Estimates, from a fitted model

Columns: ML-estimated band gap [eV]; ML-estimated enthalpy of formation ΔH_f [eV atom⁻¹]; ML-estimated melting point T_m [K]; ML-estimated low-frequency dielectric constant; ML-estimated nanoindentation hardness [GPa]
EuBe₃P₃: 0.9 -0.80 1800 15.1 7.6
Ga₀.₇₅Al₀.₂₅BiTeCl₄ (space group #82): 2.1 -1.08 600 12.0 1.1
Rb₂TeBr₄.₀₄Cl₁.₉₆: 2.1 -1.25 880 9.5 0.73
RbZnP: 1.7 -0.55 1200 10.4 2.7
NaSn2Se5.96S0.04: 1.6 -0.50 790 15.1 0.9
Gd2WS6: 1.7 -1.52 1600 17.3 2.7
In₀.₀₄As₁.₉₆S₅: 2.3 -0.12 510 9.2 0.63
GeK0.0029Ti0.0071Te: 0.65 -0.22 880 105 1.1
Zn₀.₂₅Cd₀.₇₅Te (space group #186): 1.7 -0.53 1300 10.2 0.9
In0.98Sb1.02Te0.06: 0.33 -0.15 770 18.1 2.5
GaSe₀.₈Te₀.₂: 1.9 -0.76 1200 10.2 1.5
KGd(GeSe₃)₂: 2.1 -1.00 1000 12.1 2.2
Ag₂In₂TeSe₃: 1.1 -0.42 1100 10.9 1.3
EuNdO₃: 3.6 -3.60 2500 21.3 7.7
VW₃S₈: 1.4 -0.89 1500 12.8 6.1
PrLuTiO₅: 3.4 -3.65 2200 23.8 9